Estimated by a model fitted to DFT

ML-predicted r²SCAN+rVV10 gives a ScPd$_3$ (110)/NbIr (101) stack an ideal work of separation (W$_{sep}$) of 3.67 J/m².